# Values estimated by a neural network for materials that may not exist (not simulated directly)

Crystal, Symmetry, Method, Remark, Result
TiSbTe4, P2/c, ML-r2SCAN+rVV10, "probably metallic, and in good metals electrons carry most of the heat", glass limit of κ_lat 0.327 W/m-K
Tb7DyZn8In8, Pnma, ML-DFT (r2SCAN), -, Im ε_inter at ħω = 0.5 eV 53